Estimated by a model fitted to DFT

formula	symmetry	system	method	binding energy (positive if they attract) (Sb_Zn(+1) + H_i(+1) + 2 e⁻ → Sb_Zn–H_i(0)) [eV]
wurtzite ZnO	P63mc	Sb on Zn's site next to interstitial H	surrogate HSE06	0.1